Estimated by a model fitted to DFT

Mo₂N(001)/CoGa₃(001) | ML-estimated r2SCAN+rVV10 | work of separation W_sep 3.52 J/m2